Estimates from a network trained on simulations.

| compound | space group | case | functional | remark | result |
|---|---|---|---|---|---|
| Li2CdSnTe2Se2 | C2 | carriers: holes | ML-HSE06 with spin-orbit coupling where it matters, averaged at 300 K, over all directions | - | ⟨m_h*⟩ (HSE06) 0.64 m_0 |
| Na2SnBr6 | P2_1/m | - | ML-r²SCAN+rVV10 | - | formation enthalpy -1.21 eV per atom |
| In2NTe | P-31m | - | ML-r²SCAN+rVV10 | - | Drude plasma energy ħΩ_p 3.49 eV |
| ScSn2 on Si(001), with segregated Ge | - | - | ML-r²SCAN with HSE06 band edges | this method failed a lab check | Schottky barrier Φ_n 0.08 eV |